Estimates for ideal, clean interfaces

We ran surrogate r²SCAN+rVV10 on Pm3̄m FeNi₃ (100)/P4₂/mmc PtS (110) (remark: this method failed a lab check: work of separation) and found that its work of separation is 3.02 J/m².

When R3̄m Bi (011̄2)/Fm3̄m YH₂ (111) is calculated with surrogate r²SCAN+rVV10, the work of separation is 1.38 J/m².

When Fm3̄m KF (100)/Fm3̄m LiCl (100) is calculated with surrogate r²SCAN+rVV10, the work of separation is 0.33 J/m².

When Pm-3m Ti3AlN(110) on P-6m2 MoP(10-11) is calculated with surrogate r²SCAN+rVV10, the work of separation is 4.89 J/m².

When P3̄m1 Ta₂C (011̄1)/Pmmn Cu₃Sn (001) is calculated with surrogate r²SCAN+rVV10, the work of separation is 2.78 J/m².

When P6₃/mmc Ta₂AlC (0001)/P4₂/nmc HfO₂ (101) is calculated with surrogate r²SCAN+rVV10 (remark: this method failed a lab check: work of separation), the work of separation is 2.23 J/m².

We ran surrogate r²SCAN+rVV10 on R3̄m PdCoO₂ (0001)/Cmcm ScGe (001) and found that its work of separation is 4.23 J/m².

When Fm3̄m Xe (111)/Cmc2₁ Ag₅SbS₄ (110) is calculated with surrogate r²SCAN+rVV10, the work of separation is 0.19 J/m².

When C2/c Cu6Sn5(001) on P-3m1 Ta2C(01-11) is calculated with surrogate r²SCAN+rVV10, the work of separation is 2.66 J/m².

We ran surrogate r²SCAN+rVV10 on R-3m PdCoO2(01-12) on Cmc21 K2Se3(110) (remark: this method failed a lab check: work of separation) and found that its work of separation is 0.83 J/m².

When P6/mmm YSi2(10-11) on Pnma BaCu2Se2(100) is calculated with surrogate r²SCAN+rVV10 (remark: this method failed a lab check: work of separation), the work of separation is 1.79 J/m².

We ran surrogate r²SCAN+rVV10 on P6₃/mmc Ti (101̄0)/P3̄m1 SrMg₂N₂ (101̄1) (remark: this method failed a lab check: work of separation) and found that its work of separation is 2.39 J/m².

We ran surrogate r²SCAN+rVV10 on P6₃/mmc Ho (0001)/Pm3̄m MgPd (110) and found that its work of separation is 2.58 J/m².

When Fm3̄m Rb₂Te (111)/Pbcm CaNb₂O₄ (010) is calculated with surrogate r²SCAN+rVV10, the work of separation is 1.04 J/m².

We ran surrogate r²SCAN+rVV10 on P3̄m1 ZrSe₂ (0001)/C2/c LaNbO₄ (110) and found that its work of separation is 0.46 J/m².

When Fd-3m LaRh2(111) on P21/c MoO2(010) is calculated with surrogate r²SCAN+rVV10, the work of separation is 2.35 J/m².

When Pnma PtSi (011)/Pmmn RuB₂ (001) is calculated with surrogate r²SCAN+rVV10, the work of separation is 3.06 J/m².

When I4̄ Ti₃Ge (110)/Pm3̄m PdCu₃ (100) is calculated with surrogate r²SCAN+rVV10, the work of separation is 3.34 J/m².

When Im3̄m Nb (110)/I4/mcm Mo₅Si₃ (101) is calculated with surrogate r²SCAN+rVV10, the work of separation is 4.49 J/m².

When Pm3̄m YPt₃ (110)/Fm3̄m LiH (100) is calculated with surrogate r²SCAN+rVV10 (remark: this method failed a lab check: work of separation), the work of separation is 2.49 J/m².

We ran surrogate r²SCAN+rVV10 on P6̄m2 WN (0001)/R3̄m Ba₃V₂O₈ (0001) (remark: this method failed a lab check: work of separation) and found that its work of separation is 0.79 J/m².

We ran surrogate r²SCAN+rVV10 on P6₃/mmc TaS₂ (0001)/P6/mmm LaCu₂ (0001) and found that its work of separation is 2.46 J/m².

When P4₂/nmc HfO₂ (100)/I4̄2d CuInTe₂ (110) is calculated with surrogate r²SCAN+rVV10, the work of separation is 0.63 J/m².

When Fm-3m AgCl(100) on P63mc MgTe(10-10) is calculated with surrogate r²SCAN+rVV10, the work of separation is 0.72 J/m².